At the ML-hybrid DFT (HSE06) level, Ba2RuSe5 (space group P2_1/c, #14) shows a formation enthalpy of -1.29 eV per atom.